Estimates, from a fitted model

The tabulated ML-estimated volume per atom of PuIn5Co intermetallic is 22.5 Å³.